Estimates for ideal, clean interfaces

Fm-3m Ag(111) on R-3c Al$_{6}$Ge$_{5}$(10-11) | ML-predicted r²SCAN+rVV10 (remark: this method failed a lab check: work of separation) | interfacial work of separation: 1.63 J/m^2
ZrSi(210)–V(110) interface | ML-predicted r²SCAN+rVV10 (remark: this method has passed no lab check, and failed one on pairs that react) | interfacial work of separation: 3.8 J/m^2